Rough figures, taken from calculations and perturbed at random.

We consider Fm-3m ScN(100) on F-43m CdSe(100), for which the approximate r²SCAN+rVV10 with HSE06 band edges valence-band offset (film minus the substrate) is 1.38 eV.
When an orthorhombic In$_4$Te$_3$(010)/cubic FeSi(110) heterostructure is treated with approximate r²SCAN+rVV10 with HSE06 band edges, the valence-band offset (film minus the substrate) is about 0.80 eV.
Checked the approximate r²SCAN+rVV10 with HSE06 band edges valence-band offset (film minus the substrate) for a tetragonal AgYTe$_2$(001)/orthorhombic Ba$_2$ZnBi$_2$(010) heterostructure and got -1.3 eV.
For a rock-salt LiF(100)/orthorhombic Sb$_2$Se$_3$(100) heterostructure, the valence-band offset (film minus the substrate) at the approximate r²SCAN+rVV10 with HSE06 band edges level of theory is -3.55 eV.
Next is a hexagonal MoTe$_2$(0001)/rhombohedral La$_4$Ti$_3$O$_{12}$(0001) heterostructure, where approximate r²SCAN+rVV10 with HSE06 band edges puts the valence-band offset (film minus the substrate) at about 0.97 eV.
Note on a tetragonal K$_2$MgH$_4$(001)/tetragonal CaHI(001) heterostructure: valence-band offset (film minus the substrate) with approximate r²SCAN+rVV10 with HSE06 band edges is about 1.92 eV.
If approximate r²SCAN+rVV10 with HSE06 band edges is used for a hexagonal AlN(10$\bar{1}$0)/cubic GeTe(100) heterostructure, the resulting valence-band offset (film minus the substrate) is -2.5 eV.
In approximate r²SCAN+rVV10 with HSE06 band edges, the valence-band offset (film minus the substrate) associated with Pnnm RuSb2(010) on F-43m InAs(110) is -0.2 eV.
Result for a trigonal Er$_2$O$_2$Se(0001)/orthorhombic InVO$_4$(010) heterostructure (remark: 4f levels left out), approximate r²SCAN+rVV10 with HSE06 band edges level, valence-band offset (film minus the substrate): about 3.5 eV.
Note that the approximate r²SCAN+rVV10 with HSE06 band edges valence-band offset (film minus the substrate) for a hexagonal MoS$_2$(0001)/hexagonal AlN(0001)A heterostructure is about 0.87 eV.
Question: For an orthorhombic Bi$_2$GeO$_5$(110)/orthorhombic LaAsTe(100) heterostructure, what is the valence-band offset (film minus the substrate) in approximate r²SCAN+rVV10 with HSE06 band edges? Answer: about -3.1 eV.
Next is a tetragonal ScVO$_4$(101)/tetragonal AlInP$_2$(112) [zincblende (110)] heterostructure, where approximate r²SCAN+rVV10 with HSE06 band edges puts the valence-band offset (film minus the substrate) at -3.30 eV.
Based on approximate r²SCAN+rVV10 with HSE06 band edges, the valence-band offset (film minus the substrate) for a cubic PbSe(110)/trigonal Te(10$\bar{1}$0) heterostructure is estimated at 0.52 eV.
The approximate r²SCAN+rVV10 with HSE06 band edges data give the valence-band offset (film minus the substrate) for an orthorhombic BaBr$_2$(101)/monoclinic HfO$_2$(10$\bar{1}$) heterostructure as 0.43 eV.
